Estimated by a model fitted to DFT

- β-Ga2O3, substitutional Na on the Ga sublattice next to S replacing an O atom: ML-predicted HSE06 (remark: shallow levels aren't counted) transition level above valence band (+4/+2) 1.89 eV
- molybdenite (MoS2) (P63/mmc), interstitial Na atom next to the Mo monovacancy: ML-predicted HSE06 (remark: shallow levels aren't counted) ε(-1/-2) above the valence band maximum 0.86 eV
- monoclinic HfO2, 1NN complex of the Sn-on-Hf substitution with substitutional N on the O site: surrogate HSE06 (remark: shallow levels aren't counted) thermodynamic charge transition level (-1/-3) from the valence band 4.99 eV
- wurtzite AlN, vacancy left by a missing N atom immediately neighbouring Ba on the Al sublattice: ML-HSE06 (remark: shallow levels aren't counted) thermodynamic charge transition level (+3/+2) from the valence band 0 eV